# Machine-learning estimates

formula & method & remark & result \\
\hline
bilayer of Bi2SeS2 & ML-r2SCAN+rVV10 & this method failed a lab check & work of separation 0.273 J/m² \\
melt-quenched amorphous Si0.66Ca0.29B0.05O0.84N0.56 & ML-r2SCAN+rVV10 & a learned potential made the glass & Young's modulus 105 GPa \\
ZrS2 monolayer in contact with TiTe2 & ML-r2SCAN+rVV10 & - & unrelaxed work of separation 0.26 J/m² \\
hexagonal C(0001) on a LaSF(001) substrate & ML-r2SCAN+rVV10 & this method failed a lab check & work of separation 0.30 J/m² \\